Estimates, from a fitted model

For each compound: ML-estimated bandgap [eV]; ML-estimated bulk modulus B [GPa]
LuAlTeO6, 4.83, 170
Cs3Sb0.7Bi1.3Br9, 2.42, 13.6
K6Cu3SnNF13, 3.02, 31.1
CsMg2P3S3O7, 5.37, 34.0
Ag2As8Se3Br2, 1.54, 25.9
ScAgSe2, 1.35, 61
Ta0.5Hf0.7N0.5O1.3, 1.38, 233
CaHg2I2O2, 2.75, 35.2
La(InSe2)3, 1.06, 49.6
Cs2AsAgSe4, 1.56, 15.4
RbNdK0.4Te3.6, 1.01, 23.5
K0.6Tl0.4LaGeS4, 2.92, 32.1
AgCdIn0.4Al0.6Se3, 1.79, 52
LaCr0.83Mg0.17O3, 3.04, 179
Ga1.81Cu0.19Se2.85, 1.89, 44.8
KSbGe2Cl6, 3.19, 12.5